ML estimates for real and hypothetical materials

Crystal	Theory	Remark	Result
two-layer La$_2$N slab	ML-r²SCAN+rVV10	this method failed a lab check	work of separation 0.40 J/m²
Zn0.25Cd0.75Se/Al0.6875Ga0.3125As0.75P0.25 on GaAs(110)	ML-HSE06 with spin–orbit coupling	this method failed a lab check	hole barrier from the first layer into the second -0.3 eV